Rough figures, taken from calculations and perturbed at random.

For a substitutional Al atom paired with a substitutional As atom (Al_Ge–As_Ge) in germanium, the binding energy (positive if they attract) (Al_Ge(-1) + As_Ge(+1) → Al_Ge–As_Ge(0)) at the approximate r2SCAN meta-GGA level of theory is about 0.58 eV.
In the case of a Si substitutional on Hf paired with an interstitial F atom (Si_Hf–Fᵢ) in monoclinic hafnium oxide (remark: Si_Hf–F_i(+2) can rearrange into a lower defect; Si_Hf–F_i can rearrange into a lower defect; the host may rearrange around Si_Hf–F_i(+2); F_i(+1) can rearrange into a lower defect; F_i can rearrange into a lower defect), the binding energy (positive if they attract) (Si_Hf(+1) + F_i(+1) → Si_Hf–F_i(+2)) from approximate PBE0 is about -0.17 eV.
Based on approximate HSE06 hybrid DFT, the binding energy (positive if they attract) (Y_Al(0) + v_N(+2) → Y_Al–v_N(+2)) for an Y substitutional on Al paired with a missing N atom (Y_Al–V_N) in aluminum nitride is estimated at 1.09 eV.
This section concerns a Ca substitutional on Al paired with a Zn substitutional on Al (Ca_Al–Zn_Al) in aluminum nitride, whose binding energy (positive if they attract) (Ca_Al(0) + Zn_Al(0) → Ca_Al–Zn_Al(0)) in approximate PBE0 is 0.5 eV.
In this work, the binding energy (positive if they attract) (Al_Hf(-1) + v_O(+1) → Al_Hf–v_O(0)) for an Al substitutional on Hf paired with a missing O atom (Al_Hf–V_O) in ferroelectric orthorhombic hafnium oxide at the approximate PBE0 level is 0.9 eV.
